an ML model of a learned potential predicts that amorphous As74Ta26 oxynitride with 8% N has a density of 4.72 g/cm³.
ML-r2SCAN predicts that the (103) surface of orthorhombic HfTi2Rh intermetallic (Immm) has a surface energy of 2.08 J/m2.
ML-r²SCAN+U and HSE06 predicts that monoclinic ZnTeO4·H2O (C2/c) has a static dielectric constant of 8.6.
ML-r²SCAN with HSE06 band edges gives CdZnTe2(001) with a Ni2In overlayer (remark: this method failed a lab check) an electron barrier of 0.62 eV.
ML-r²SCAN+rVV10 with HSE06 band edges gives CsPbF3(110) covered by SrMg2Sb2(10-11), lattice match 3 a valence offset (film less substrate) of 1.96 eV.
ML-r²SCAN+U gives monoclinic Mn3Sn3P6S16O8 (Cm) an estimated band gap of 1.98 eV.
ML-r2SCAN predicts that tetragonal praseodymium silver antimonide (PrAgSb2) (P4/nmm) has a phonon-limited resistivity at 300 K of 24.5 μΩ cm.
ML-r2SCAN predicts that the (112) surface of Zr6Al5 (Cmm2) has a surface energy of 1.87 J/m2.
ML-HSE06 + spin-orbit coupling gives the Ga0.625Al0.375As/AlP0.3125As0.6875 heterojunction on GaP(001) (remark: this method failed a lab check) a hole barrier from the first layer into the second of 0.58 eV.
ML-r2SCAN gives the (10-10) surface of LuScO3 (P63cm) a surface energy of 1.33 J/m2.
ML-r2SCAN gives tetragonal Ca3Al12In8Pt16S (I4mm) a plasma frequency of 3.59 eV.
ML-r2SCAN predicts that crystalline TaZr on amorphous HfO2 (remark: a learned potential made the glass) has a unrelaxed work of separation of 3.59 J/m².
ML-r2SCAN predicts that the (120) surface of PbRaCd4Se4(BSe3)2 (Pnma) has an ionization energy of 5.07 eV.
ML-r2SCAN gives the (100) surface of tetragonal calcium magnesium aluminum oxide (CaMg24Al7O32) (P4/mmm) a surface energy of 0.97 J/m2.
ML-r2SCAN predicts that tetragonal Ir2ZnIn intermetallic (P4/mmm) has a bulk modulus of 216 GPa.
ML-r²SCAN+rVV10 with HSE06 band edges gives Pt3Sn(111) bonded to AlF3(11−20) an electron barrier of 1.92 eV.
ML-r²SCAN+rVV10 predicts that the (001) surface of tetragonal Ca3TaNb3CdO14 (P-4m2) has a surface energy of 1.18 J/m2.
ML-r2SCAN gives Ga2AsP(110) with an YIr2 overlayer an interface energy of 0.37 J/m².
ML-r2SCAN gives rhombohedral mercury palladium fluoride (HgPdF6) (R3m) (remark: without LO-TO splitting) a highest zone-center phonon frequency of 600 cm-1.
ML-PBEsol predicts that the (211) surface of orthorhombic Ba3Zn2GaPd3 intermetallic (Pnma) has a work function of 2.72 eV.
ML-r²SCAN+rVV10 gives melt-quenched amorphous 84.4ZrO2–12.7Y2O3–2.9La2O3 (mol%) (remark: a learned potential made the glass) a formation energy of -3.73 eV/atom.
ML-r2SCAN predicts that melt-quenched amorphous 51Ga2O3–43La2O3–6Sc2O3 (mol%) (remark: a learned potential made the glass) has a formation energy of -2.93 eV/atom.
ML-r²SCAN+rVV10 predicts that melt-quenched amorphous Ga3Si47Se50 (remark: a learned potential made the glass) has a formation energy of -0.23 eV/atom.
ML-r²SCAN with hybrid band edges predicts that the GaN/amorphous Hf0.7Zn0.3O1.7 interface (remark: a learned potential made the glass; this method failed a lab check) has an electron barrier of 1.50 eV.